Surrogate-model predictions

A $\mathrm{Na_{i}}$-$\mathrm{S_{O}}$ pair in A-La$_2$O$_3$ was studied in ML-HSE06 (remark: shallow levels aren't counted), where its charge-state transition level (+5/+3) referenced to the VBM equals 1.35 eV. A $\mathrm{Co_{i}}$-$\mathrm{Al_{Hf}}$ pair in monoclinic HfO$_2$ was studied in ML-HSE06 (remark: shallow levels aren't counted), where its charge-state transition level (+3/+2) referenced to the VBM equals 0.14 eV. A $\mathrm{Ti_{Al}}$-$\mathrm{Cd_{Al}}$ pair in rhombohedral perovskite LaAlO$_3$ was studied in ML-HSE06 (remark: shallow levels aren't counted), where its charge-state transition level (+2/+1) referenced to the VBM equals 0.3 eV. Within surrogate HSE06, a $\mathrm{Cr_{i}}$-$\mathrm{Te_{Si}}$ pair in diamond cubic Si (remark: shallow levels aren't counted) is found to have a charge-state transition level (+1/0) referenced to the VBM of 1.1 eV. A $\mathrm{O_{i}}$-$\mathrm{C_{N}}$ pair in wurtzite GaN [P6$_3$mc] was studied in ML-estimated HSE06 (remark: shallow levels aren't counted), where its charge-state transition level (0/-1) referenced to the VBM equals 1.57 eV. Within ML-HSE06, a $\mathrm{C_{i}}$-$\mathrm{Hf_{Si}}$ pair in α-quartz SiO$_2$ (remark: shallow levels aren't counted) is found to have a charge-state transition level (+1/0) referenced to the VBM of 3.35 eV. A $\mathrm{N_{i}}$-$\mathrm{Pd_{C}}$ pair in 4H-SiC [P6$_3$mc] was studied in estimated HSE06 (remark: shallow levels aren't counted), where its charge-state transition level (-1/-2) referenced to the VBM equals 2.87 eV.